Machine-learning estimates, not calculations

Crystal; Method; Remark; Result
Im-3m Li(110) on Fd-3m Si(111); ML-r²SCAN+rVV10; this method failed a lab check: work of separation; work of interfacial separation 2.47 J/m^2
P63/mmc Ti2InN(0001) on Fm-3m Co2FeAl(111); ML-r²SCAN+rVV10; -; work of interfacial separation 4.99 J/m^2
Fm-3m scandium antimonide (100)/R-3m B13C2(01-15) interface; ML-r²SCAN+rVV10; -; work of interfacial separation 1.97 J/m^2
C2/c tin niobate (100)/Amm2 barium titanate (010) interface; ML-r²SCAN+rVV10; -; work of interfacial separation 0.54 J/m^2
Pm-3m PrCd(110)/R-3m bismuth(0001) interface; ML-r²SCAN+rVV10; -; work of interfacial separation 1.17 J/m^2
P4_2/mnm ruthenium dioxide (100)/R-3c nickel carbide (01-12) interface; ML-r²SCAN+rVV10; -; work of interfacial separation 2.55 J/m^2
F-43m beryllium telluride (111)A/P6_3/mmc tungsten diselenide (0001) interface; ML-r²SCAN+rVV10; -; work of interfacial separation 0.23 J/m^2
P6_3/mmc zirconium(10-10)/P2/c magnesium tungstate (010) interface; ML-r²SCAN+rVV10; this method failed a lab check: work of separation; work of interfacial separation 2.1 J/m^2
P6/mmm LaZn5(10-10) on P4mm BaTiO3(100); ML-r²SCAN+rVV10; this method failed a lab check: work of separation; work of interfacial separation 2.36 J/m^2
P-6m2 tantalum nitride (10-11)/P-3m1 zirconium diselenide (0001) interface; ML-r²SCAN+rVV10; this method failed a lab check: work of separation; work of interfacial separation 1.8 J/m^2
Fm-3m rhodium(111)/P6/mmm tantalum diboride (0001) interface; ML-r²SCAN+rVV10; -; work of interfacial separation 6.1 J/m^2
niobium(110) on top of C40-type vanadium disilicide (0001); ML-r²SCAN+rVV10; this method has passed no lab check, and failed one on pairs that react; work of separation (WoS) 4.63 J/m^2
Pnma IrGe(001)/Fdd2 Y3Ge5(001) interface; ML-r²SCAN+rVV10; -; work of interfacial separation 2.43 J/m^2
I4_1md tantalum arsenide (001)/I4/mmm tungsten disilicide (001) interface; ML-r²SCAN+rVV10; -; work of interfacial separation 4.58 J/m^2
Fm-3m platinum(110)/Imma BaAg2(011) interface; ML-r²SCAN+rVV10; -; work of interfacial separation 2.71 J/m^2
Pbcn divanadium carbide (110)/Fm-3m calcium(111) interface; ML-r²SCAN+rVV10; -; work of interfacial separation 2.37 J/m^2
Pnma praseodymium scandate (100)/Fm-3m hafnium oxide (110) interface; ML-r²SCAN+rVV10; -; work of interfacial separation 1.97 J/m^2
Cmcm titanium disilicide (001)/P-3m1 SrZn2As2(10-11) interface; ML-r²SCAN+rVV10; this method failed a lab check: work of separation; work of interfacial separation 1.01 J/m^2
P6_3/mmc nickel antimonide (10-10)/Pnma neodymium orthoborate (101) interface; ML-r²SCAN+rVV10; this method failed a lab check: work of separation; work of interfacial separation 0.37 J/m^2
Fm-3m erbium antimonide (100)/I4/mmm zirconium trialuminide (001) interface; ML-r²SCAN+rVV10; -; work of interfacial separation 1.56 J/m^2
CuAu(101) on top of C49-type zirconium disilicide (001); ML-r²SCAN+rVV10; this method has passed no lab check, and failed one on pairs that react; work of separation (WoS) 2.59 J/m^2
P4/mbm Mo3B2(201)/I4/mmm titanium hydride (112) interface; ML-r²SCAN+rVV10; -; work of interfacial separation 3.15 J/m^2
Fd-3m LaRu2(111)/R-3m diyttrium carbide (0001) interface; ML-r²SCAN+rVV10; -; work of interfacial separation 1.69 J/m^2
F-43m boron phosphide (110)/Pbam calcium orthostannate (010) interface; ML-r²SCAN+rVV10; -; work of interfacial separation 2.14 J/m^2
Fd-3m LaPt2(111)/Pm-3m NdCd(111) interface; ML-r²SCAN+rVV10; -; work of interfacial separation 3.18 J/m^2
P-3m1 dititanium oxide (10-10)/Pm-3m Sc3InN(110) interface; ML-r²SCAN+rVV10; -; work of interfacial separation 2.82 J/m^2
Pnnm calcium chloride (010)/P-3m1 Mg3Nb6O11(0001) interface; ML-r²SCAN+rVV10; -; work of interfacial separation 0.71 J/m^2
P-6m2 molybdenum phosphide (10-10)/P-3m1 samarium oxysulfide (0001) interface; ML-r²SCAN+rVV10; this method failed a lab check: work of separation; work of interfacial separation 0.97 J/m^2
Im-3m iron(100)/P-3m1 SrZn2P2(10-11) interface; ML-r²SCAN+rVV10; this method failed a lab check: work of separation; work of interfacial separation 2.44 J/m^2
Fd-3m LaRh2(111)/P6/mmm LaZn5(0001) interface; ML-r²SCAN+rVV10; -; work of interfacial separation 2.96 J/m^2
Fd-3m YPt2(111)/P6_3/mmc dysprosium(0001) interface; ML-r²SCAN+rVV10; -; work of interfacial separation 3.52 J/m^2
Fm-3m platinum(110)/Pnma antimony selenide (101) interface; ML-r²SCAN+rVV10; this method failed a lab check: work of separation; work of interfacial separation 2.27 J/m^2